Machine-learning estimates, not calculations

AlN, mobile interstitial Ti in the +4 charge state, wurtzite; ML-predicted HSE06; energy barrier for diffusion (excluding formation): 2.1 eV
BeO, +4 state of Ge_i, wurtzite; ML-predicted HSE06; migration barrier: 2.85 eV